Machine-learning estimates, not calculations

## monoclinic HfO2, nearest-neighbor P_Hf–Lu_Hf pair
ML-hybrid DFT (HSE06) results
pair binding energy ((Lu_Hf–P_Hf) (q = -2) formed from Lu_Hf (q = -1) + P_Hf (q = -1), positive means attraction): 0.04 eV